Estimated by a model fitted to DFT

{"formula": "TiSi (110)/ZrS₃ (001) interface", "xc": "surrogate r2SCAN+rVV10", "remark": "this method failed a lab check: work of separation", "ideal work of separation (W_sep) [J m-2]": 1.88}
{"formula": "HfB₂ (112̄0)/Ir₃Si (001) interface", "xc": "surrogate r2SCAN+rVV10", "ideal work of separation (W_sep) [J m-2]": 5.11}
{"formula": "K₂Te (111)/BaF₂ (111) interface", "xc": "surrogate r2SCAN+rVV10", "ideal work of separation (W_sep) [J m-2]": 0.21}
{"formula": "ScPd₃ (110)/LaCuO₃ (011̄2) interface", "xc": "surrogate r2SCAN+rVV10", "ideal work of separation (W_sep) [J m-2]": 4.44}
{"formula": "NbSi₂ (0001)/hexagonal CdSe (101̄0) interface", "xc": "surrogate r2SCAN+rVV10", "remark": "this method failed a lab check: work of separation", "ideal work of separation (W_sep) [J m-2]": 1.24}
{"formula": "Fe₂B (001)/ZnIn₂Se₄ (001) interface", "xc": "surrogate r2SCAN+rVV10", "remark": "this method failed a lab check: work of separation", "ideal work of separation (W_sep) [J m-2]": 2.32}
{"formula": "tetragonal GeO₂ (100)/La₂SiO₅ (010) interface", "xc": "surrogate r2SCAN+rVV10", "ideal work of separation (W_sep) [J m-2]": 0.95}
{"formula": "HfO₂ (210) (polar orthorhombic hafnia structure) covered by Pt₃Sn (111)", "xc": "surrogate r2SCAN+rVV10", "remark": "this method failed a lab check: a work of adhesion's change between two substrates", "separation work [J m-2]": 1.25}
{"formula": "LiAlO₂ (100) (γ-LiAlO2 structure) covered by Zn (0001)", "xc": "surrogate r2SCAN+rVV10", "remark": "this method failed a lab check: a work of adhesion's change between two substrates", "separation work [J m-2]": 0.42}
{"formula": "LaGa₂ (0001)/FeAl₆ (001) interface", "xc": "surrogate r2SCAN+rVV10", "ideal work of separation (W_sep) [J m-2]": 2.36}
{"formula": "Fd-3m YNi2(100) on I4/mcm Ni2B(211)", "xc": "surrogate r2SCAN+rVV10", "ideal work of separation (W_sep) [J m-2]": 3.68}
{"formula": "Mo₃Si (100)/TiW (100) [bcc (100)] interface", "xc": "surrogate r2SCAN+rVV10", "ideal work of separation (W_sep) [J m-2]": 4.77}